{"formula": "LaAlNiS6", "sg": "P-31c", "xc": "ML-r²SCAN", "phonon free energy at 200 K [meV per atom]": 24.6}
{"formula": "Mo2CoC2", "sg": "Immm", "xc": "ML-r²SCAN", "phonon free energy at 200 K [meV per atom]": 58.5}
{"formula": "Ag2CdSnTe2Se2", "sg": "C2", "xc": "ML-r2SCAN+rVV10", "phonon free energy at 200 K [meV per atom]": -23.2}
{"formula": "Ba4Mg3Be2O9", "sg": "Pmn21", "xc": "ML-r²SCAN", "phonon free energy at 200 K [meV per atom]": 51.2}
{"formula": "Cu3NbSe2O2", "sg": "Cmm2", "xc": "ML-r²SCAN", "phonon free energy at 200 K [meV per atom]": 18.5}
{"formula": "Ba3MgRuO6", "sg": "R-3c", "xc": "ML-r²SCAN", "phonon free energy at 200 K [meV per atom]": 36.7}
{"formula": "CaGe2O5", "sg": "P-1", "xc": "ML-r²SCAN", "phonon free energy at 200 K [meV per atom]": 67.2}
{"formula": "ordered Mg0.5Zn0.5WN2", "sg": "P-3m1", "xc": "ML-r²SCAN", "phonon free energy at 200 K [meV per atom]": 66.8}
{"formula": "MnWF6", "sg": "R-3", "xc": "ML-r2SCAN+U", "phonon free energy at 200 K [meV per atom]": 29.5}
{"formula": "Zr3TaN4", "sg": "R3", "xc": "ML-r²SCAN", "phonon free energy at 200 K [meV per atom]": 52.7}
{"formula": "Sr3Ti2Al18", "sg": "Fd-3m", "xc": "ML-r²SCAN", "phonon free energy at 200 K [meV per atom]": 25.4}
{"formula": "AgPt2SiS4", "sg": "P-42m", "xc": "ML-r²SCAN", "phonon free energy at 200 K [meV per atom]": 20.2}
{"formula": "NaMnAs", "sg": "P4/nmm", "xc": "ML-r²SCAN", "phonon free energy at 200 K [meV per atom]": 5.6}
{"formula": "strontium aluminum fluoride", "sg": "C2/c", "xc": "ML-r²SCAN", "phonon free energy at 200 K [meV per atom]": 43.2}
{"formula": "CuIn2Cr3Se8", "sg": "R3m", "xc": "ML-r²SCAN", "phonon free energy at 200 K [meV per atom]": 5.1}
{"formula": "ZrGa4C4", "sg": "P-3m1", "xc": "ML-r²SCAN", "phonon free energy at 200 K [meV per atom]": 56.1}